Learned estimates of DFT results (not simulated directly).

Mn3Ag5 (Cmmm, No. 65) by ML-r²SCAN -> lowest Drude plasma frequency 4.20 eV
RbScZr2O6 (P-31m, No. 162) by ML-HSE06 -> predicted Eg^dir (with SOC) 6.00 eV